Machine-learning estimates for materials that may not exist (not calculations)

ML-r²SCAN run on Li10Mg4O9 (P42/nmc) finished: highest infrared intensity among the vibrational modes = 2123 km/mol
ML-r²SCAN + SOC run on Ba2AlGaHg2F14 (P21/c) finished: VB spin splitting = 0.00 meV
ML-r²SCAN run on Ca2RhSi (Amm2) finished: small-sphere absorption in water over the 400–700 nm range = 25.1 μm²/μm³
ML-r²SCAN+rVV10 run on cubic gadolinium stannate (110)/orthorhombic AlInN₂ (010) [wurtzite (10-10)] interface finished: minimum distance across the interface d_min = 2.06 Å
ML-r²SCAN+rVV10 run on C11H14Ag2I3PdS2 (P-1) finished: energy separation to the next conduction band = 0.76 eV
ML-r²SCAN run on HfCo₆Ga₆ (Immm) finished: interconnect figure of merit ρλ = 26.7 ×10⁻¹⁶ Ω m²
ML-r²SCAN+U run on AcLaCu₄Bi₃O₃ (P3m1) finished: electronic density of states at the Fermi level N(EF) = 0.224 per eV per atom
ML-r²SCAN run on Li₂NbB₂ (P4/mmm) finished: highest phonon frequency ω_max = 852 1/cm
ML-r²SCAN run on V₃Mn₂Al (P4mm) finished: elastic modulus c33 = 177 GPa
ML-r²SCAN run on Mg₂MoMn₃As₄ (P4̄m2) finished: electronic density of states at the Fermi level N(EF) = 0.328 per eV per atom
ML-r²SCAN run on NbPd4CuGa2 (R-3m) finished: reflectivity for light of wavelength 650 nm = 54.2 %
ML-r²SCAN+rVV10 run on MgCd₃₅Te₂₄Se₁₂ (P4̄m2) finished: crystal density = 5.69 g cm⁻³
ML-r²SCAN+rVV10 run on Tl₃AsS₄ (P4₂/mnm) finished: vibrational free energy at 600 K = -227 meV atom⁻¹
ML-r²SCAN + SOC run on SnTe₃PbI₂O₁₄ (P1) finished: linear spin-splitting coefficient for holes = 0.0959 eV Å
ML-r²SCAN run on Nb₁₄In₃Bi₃S₂₂ (Fmmm) finished: bandwidth of hyperbolic dispersion = 0.083 eV
ML-r²SCAN+rVV10 run on BaCaAu (I4/mmm) finished: Young's modulus E = 26.1 GPa
ML-r²SCAN+rVV10 run on Tl₂SnTiO₆ (R3) finished: hole eff. mass (ab plane) = 1.63 mₑ
ML-r²SCAN+rVV10 run on Si2O(PO4)2 (P1), at 300 K finished: median lifetime of heat-carrying phonons = 4.6 ps
ML-r²SCAN run on MgRh₂Y (Fm3̄m) finished: unscreened intraband plasma energy = 5.61 eV
ML-r²SCAN run on BaMn₂C₃ (Cmcm) (remark: probably metallic, and in good metals electrons carry most of the heat) finished: glass limit of κ_lat = 1.06 W/m·K
ML-r²SCAN+rVV10 run on Cd6Sn6Sb7P27 (P-1), at 300 K finished: lattice thermal conductivity κl in the c direction = 1.93 W/m·K
ML-r²SCAN run on TiZrAu (Fmmm) finished: αs (opaque sample) = 37.9 %
ML-r²SCAN with HSE06 band edges run on Mg₂MoO₄ (Pnma), Hᵢ defect, in the growth environment that most promotes this defect (remark: further charges may be stable) finished: formation energy at the VBM for charge state +1 = -0.13 eV
ML-r²SCAN run on SrZr3N4 (R-3m) finished: interconnect figure of merit ρλ = 17.0 ×10⁻¹⁶ Ω m²